Neural-network predictions for materials that may not exist (not calculations)

1. Cu(001) on Ga2O3(11−20) (corundum structure): ML-r2SCAN+rVV10 (remark: this method failed a lab check) ideal work of separation 1.41 J/m^2